Surrogate-model predictions for real and hypothetical materials (not calculations).

Formula	Symmetry	Case	Functional	Remark	Result
amorphous Nd0.6Dy0.4O1.09N0.27 on GaN	-	-	ML-r2SCAN with hybrid band edges	a learned potential made the glass; this method failed a lab check; 4f levels left out	band offset CBM(Nd0.6Dy0.4O1.09N0.27) − CBM(GaN) 0.92 eV
Zr3Ge9N16	R3m, no. 160	-	ML-r2SCAN meta-GGA	-	CBM effective mass 0.65 m₀
Y6Si2Te3S	C2/m, no. 12	-	ML-r2SCAN meta-GGA	-	modulus of rigidity (G) 45.8 GPa
Nb5Ru3	I4/mcm, no. 140	-	ML-r2SCAN, quasi-harmonic to first order	-	αV/3 at room temperature (r2SCAN) 6.4 ×10⁻⁶ K⁻¹
P42/mnm Ti2N(110) on Cmcm Ta3N5(001)	-	-	ML-r2SCAN+rVV10 with HSE06 band edges	this method failed a lab check	n-type Schottky barrier height 0.11 eV
K3Ac(PO4)2	Cmm2	-	ML-r2SCAN0	-	static dielectric constant κ 8.5
LiCuSnO3	P-1, no. 2	(1 0 -1) surface	ML-r2SCAN meta-GGA	-	VBM depth below vacuum 4.55 eV
Cd15Mg16HfSiS31	Cm, no. 8	(0 1 0) surface	ML-r2SCAN meta-GGA	-	surface energy γ 0.53 J/m2
Zr2NiSb2Ru	Pmm2	-	ML-DFT (PBEsol)	-	ΔHf -0.72 eV atom⁻¹
amorphous La59Ga30Ge11 oxynitride with 20% N	-	-	ML-r2SCAN with HSE06's shift	a learned potential made the glass; this method failed a lab check	estimated Tauc gap 3.59 eV
Ba16As21Pt3Au8	P4/nmm, no. 129	-	ML-r2SCAN, quasi-harmonic to first order	-	αV/3 at room temperature (r2SCAN) 14.7 ×10⁻⁶ K⁻¹
KNa2LuHfO5	P1, no. 1	-	ML-r2SCAN+rVV10	-	CBM effective mass 0.53 m₀